Estimates, from a fitted model

For each compound: ML-estimated elastic constant C11 [gigapascals]; ML-estimated Debye temperature [K]; ML-estimated melting temperature [K]; ML-estimated bulk modulus K [GPa]
TmP (thulium phosphide): 215, 350, 2935, 100
Cr2.125La0.8Ca0.081Mg0.069In1.9Si3O12 [Ia-3d]: 303, 580, 1930, 170
SiMo<sub>5</sub>C<sub>2</sub>: 450, 500, 2395, 280
Ni3Ge0.95Si0.05: 270, 450, 1398, 190
Al<sub>0.42</sub>Pt<sub>3.58</sub>: 355, 250, 1861, 270
TiMoC<sub>2</sub>: 585, 830, 2895, 300
NbSnV: 235, 350, 1732, 150
LuNi<sub>2</sub>B<sub>2</sub>N: 319, 390, 1921, 210